Please note that all values here are machine-learned estimates of the indicated method's results, not actual calculations or measurements. Some random noise has been added.

System: Os(0001) bonded to B-terminated ScB2(0001) with 3.3 S atoms per square nanometre in between (remark: this method has passed no lab check, and failed one on pairs that react); functional: estimated r2SCAN+rVV10; film-substrate work of separation (including relaxation, with the impurity remaining on the surface where it is more stable): 1.98 J/m2.
When an extra Li atom between lattice sites at the boundary between Si(111) and a film of ErAu (remark: an idealized interface) is treated with estimated DFT (r2SCAN), the interfacial segregation energy is -0.40 eV.
Estimated DFT (r2SCAN) | the Ir(001)/RuB2(110) junction incorporating H impurities at 1.1e15 cm⁻² (remark: not checked against measurements) | work of separation (relaxed separated slabs minus the joined interface, per unit area, with the impurity on its preferred side) | about 2.3 J/m2
For reference, the estimated r2SCAN+rVV10 interfacial work of separation for Cr(110) in contact with MgO(110) across an interface containing 1/4 ML of B (remark: this method failed a lab check: a work of adhesion's change between two substrates) is 2.81 J/m2.
Question: For a vacancy of N next to interstitial Pd in h-BN (P63/mmc), what is the binding energy (positive if they attract) (between neutral defects) in estimated hybrid DFT (HSE06)? Answer: about 5.2 eV.
Next is a nearest-neighbor As_Ge–Ru_Ge pair in germanium, where estimated hybrid DFT (HSE06) puts the Eb for neutral pair from neutral constituents (positive = bound) at about 1.41 eV.
Estimated hybrid DFT (HSE06) puts the binding energy of the complex for neutral defects (energy released on pairing) for the Au_Zn–Ta_Zn pair in zinc-blende TeZn at about 2.46 eV.
System: the complex formed by a hydrogen-on-oxygen substitution and aluminum at an interstitial site in ceria (ceric oxide) (Fm-3m, no. 225); functional: estimated hybrid DFT (HSE06); complex binding energy for neutral pair from neutral constituents (> 0 is attractive): 2.05 eV.
According to estimated hybrid DFT (HSE06), the binding energy E<sub>b</sub> for neutral defects (energy cost of separating the pair) for interstitial B next to interstitial Cl in diamond cubic Si (Fd-3m) equals 1.1 eV.
Estimated hybrid DFT (HSE06) predicts the trap binding energy (last interstitial only, all species neutral, positive if trapped) for interstitial Pd held at a vacancy decorated with four Bi on adjacent substitutional sites in diamond-cubic germanium to be 0.6 eV.
For reference, the estimated hybrid DFT (HSE06) binding energy (neutral pair from neutral constituents, > 0 is attractive) for a complex of an interstitial chromium atom and a ruthenium atom occupying a germanium lattice site in zinc blende SiGe (long-range-ordered alloy) is 2.0 eV.
Turning to an interface between V3Pd and Ge(110) containing substitutional Ga on the Ge site (remark: an idealized interface), the estimated DFT (r2SCAN) solute segregation energy (energy with the dopant at its preferred interface site less that with it in the semiconductor) amounts to -0.1 eV.
Entry for Au(001)/PtCoO2(01-12) with 2.3 atoms of H per square nanometre between film and substrate (remark: not checked against measurements): estimated DFT (r2SCAN) work of separation (relaxed separated slabs minus the joined interface, per unit area, with the impurity on its preferred side) = 1.42 J/m2.
The estimated hybrid DFT (HSE06) prediction for the binding energy (positive if they attract) (between neutral defects) of the O-C pair (O$_{\mathrm{i}}$–C$_{\mathrm{i}}$) in Ge (germanium) is 0.7 eV.
Applied to oxygen-site bismuth paired with the vanadium interstitial in wurtzite zinc monoxide (P6_3mc), estimated hybrid DFT (HSE06) gives the binding energy for neutral defects (> 0 is attractive) as 2.1 eV.
Going by estimated DFT (r2SCAN), the work of separation after relaxation for a film of Bi(0001) on NiSi2(110) with a sheet density of 6.5e14 P atoms per cm² at the interface (remark: not checked against measurements) should be about 0.2 J/m2.
Q: What is the estimated hybrid DFT (HSE06) binding energy (neutral pair from neutral constituents, isolated defects minus complex) for Cd on Ge's site next to interstitial Cr in diamond-cubic Ge (Fd-3m)? A: 1.8 eV.
